Estimates for ideal, clean interfaces

[ML-r²SCAN+rVV10] Im-3m Cr(110) on C2/m ZnV2O6(001) (remark: this method failed a lab check: work of separation): work of separation (WoS) = 3.2 J/m2
[ML-r²SCAN+rVV10] hexagonal NbAu2(10-10)/tetragonal YSi2(001): work of separation (WoS) = 4 J/m2
[ML-r²SCAN+rVV10] hexagonal TaSi2(0001)/rhombohedral ZnPtF6(01-12) (remark: this method failed a lab check: work of separation): work of separation (WoS) = 2 J/m2
[ML-r²SCAN+rVV10] FeB-type TiB(001)/cubic SrSe(100) (remark: this method failed a lab check: work of separation): work of separation (WoS) = 1.3 J/m2
[ML-r²SCAN+rVV10] Ce(001)/SrMoO4(001) (remark: this method failed a lab check: a work of adhesion's change between two substrates): interfacial cleavage energy = 1.4 J/m2
[ML-r²SCAN+rVV10] Fm-3m Co(110) on P63/mmc CuAlO2(10-10) (remark: this method failed a lab check: work of separation): work of separation (WoS) = 1.3 J/m2
[ML-r²SCAN+rVV10] orthorhombic ZrPtGe(100)/cubic LaMg(100): work of separation (WoS) = 3.2 J/m2
[ML-r²SCAN+rVV10] B1 MgO(100)/orthorhombic Bi2TeO6(110): work of separation (WoS) = 0.9 J/m2
[ML-r²SCAN+rVV10] hexagonal PbI2(0001) [4H polytype]/rhombohedral KHoS2(0001): work of separation (WoS) = 0.2 J/m2
[ML-r²SCAN+rVV10] tetragonal BaTiO3(100)/tetragonal Cu2HgGeS4(001): work of separation (WoS) = 0.9 J/m2
[ML-r²SCAN+rVV10] hexagonal Ti2GaC(0001)/L12 NbRh3(100): work of separation (WoS) = 5.7 J/m2
[ML-r²SCAN+rVV10] CsCl-type ErMg(110)/hexagonal Ti(10-11): work of separation (WoS) = 2.9 J/m2